Surrogate-model predictions

zirconium(0001) bonded to corundum-structured indium oxide (11−20) by ML-predicted r2SCAN+rVV10 (remark: this method failed a lab check: a work of adhesion's change between two substrates) -> interfacial work of separation 5.1 J/m2
V2GaC(10-10) (P63/mmc)/titanium monoboride (001) (Pnma) stack by ML-predicted r2SCAN+rVV10 -> interfacial work of separation 3.61 J/m2
FeAl3Si2(100) (Pbcn)/Ti3B4(001) (Immm) stack by ML-predicted r2SCAN+rVV10 -> interfacial work of separation 3.29 J/m2
gallium(010) bonded to V-terminated trivanadium silicide (001) by ML-predicted r2SCAN+rVV10 (remark: this method has passed no lab check, and failed one on pairs that react) -> interfacial work of separation 3.54 J/m2
yttrium monosilicide (010) (Cmcm)/YNi2(110) (Fd-3m) stack by ML-predicted r2SCAN+rVV10 -> interfacial work of separation 2.68 J/m2
strontium orthotitanate (110) (I4/mmm)/calcium hydride chloride (001) (P4/nmm) stack by ML-predicted r2SCAN+rVV10 -> interfacial work of separation 0.35 J/m2
tellurium dioxide (100) (P41212)/Cs2P3(100) (Fmmm) stack by ML-predicted r2SCAN+rVV10 -> interfacial work of separation 0.52 J/m2
nickel monoaluminide (110) bonded to dimolybdenum nitride (101) by ML-predicted r2SCAN+rVV10 (remark: this method has passed no lab check, and failed one on pairs that react) -> interfacial work of separation 2.99 J/m2
tungsten(110) (Im-3m)/osmium(0001) (P63/mmc) stack by ML-predicted r2SCAN+rVV10 -> interfacial work of separation 6.34 J/m2
CuZn(110) bonded to rutile-structured silica(110) by ML-predicted r2SCAN+rVV10 (remark: this method failed a lab check: a work of adhesion's change between two substrates) -> interfacial work of separation 0.64 J/m2
arsenic(0001) (R-3m)/indium(110) (I4/mmm) stack by ML-predicted r2SCAN+rVV10 -> interfacial work of separation 0.51 J/m2
cobalt(0001) bonded to tungsten disilicide (110) by ML-predicted r2SCAN+rVV10 (remark: this method has passed no lab check, and failed one on pairs that react) -> interfacial work of separation 4.25 J/m2
scandium trialuminide (111) (Pm-3m)/thallium hexachloroplatinate (111) (Fm-3m) stack by ML-predicted r2SCAN+rVV10 (remark: this method failed a lab check: work of separation) -> interfacial work of separation 1.28 J/m2
copper(110) (Fm-3m)/silicon diselenide (010) (Ibam) stack by ML-predicted r2SCAN+rVV10 (remark: this method failed a lab check: work of separation) -> interfacial work of separation 0.66 J/m2
tungsten disilicide (110) (I4/mmm)/niobium phosphide (101) (I41md) stack by ML-predicted r2SCAN+rVV10 -> interfacial work of separation 3.29 J/m2
Mo3Te4(01-12) (R-3)/cadmium germanium arsenide (110) (I-42d) stack by ML-predicted r2SCAN+rVV10 (remark: this method failed a lab check: work of separation) -> interfacial work of separation 0.6 J/m2
CuPd(110) bonded to barium fluoride (111) by ML-predicted r2SCAN+rVV10 (remark: this method failed a lab check: a work of adhesion's change between two substrates) -> interfacial work of separation 0.63 J/m2
pentatungsten trisilicide (100) (I4/mcm)/cadmium sulfide (11-20) (P63mc) stack by ML-predicted r2SCAN+rVV10 (remark: this method failed a lab check: work of separation) -> interfacial work of separation 1.53 J/m2
MgAu(111) (Pm-3m)/nickel subsulfide (21-31) (R32) stack by ML-predicted r2SCAN+rVV10 -> interfacial work of separation 1.43 J/m2
Im-3m W(100) on P21/c Pt5Se4(001) by ML-predicted r2SCAN+rVV10 -> interfacial work of separation 3.16 J/m2
niobium(110) bonded to osmium dioxide (110) by ML-predicted r2SCAN+rVV10 (remark: this method has passed no lab check, and failed one on pairs that react) -> interfacial work of separation 4.31 J/m2
LuPd(100) (Pm-3m)/hafnium disulfide (0001) (P-3m1) stack by ML-predicted r2SCAN+rVV10 (remark: this method failed a lab check: work of separation) -> interfacial work of separation 2.11 J/m2
Fm-3m Rh2P(111) on P63/mmc WSe2(0001) by ML-predicted r2SCAN+rVV10 (remark: this method failed a lab check: work of separation) -> interfacial work of separation 0.77 J/m2
copper(100) (Fm-3m)/SrTl(100) (Pm-3m) stack by ML-predicted r2SCAN+rVV10 -> interfacial work of separation 2.03 J/m2